Within ML-DFT (r2SCAN), the neutral point defect Va(Ca) in Ca₅Ga₁₀Cu₆Pd₉ (space group No. 38) (Ca-rich) is found to have an E_f of 2.8 eV.
The neutral point defect Va(O) in Bi₂O (space group No. 63) (O-rich) was studied in ML-DFT (r2SCAN), where its E_f equals 2.3 eV.